* ZnSe/HgxMg1−xS (x = 0.0625) heterojunction grown on Zn0.625Cd0.375Se(001): ML-HSE06 + SOC (remark: this method failed a lab check) conduction band offset Ec(Hg0.0625Mg0.9375S) − Ec(ZnSe) 0.25 eV
* V2FeIr in No. 123: ML-DFT (PBEsol) room-temperature resistivity 28.8 uOhm cm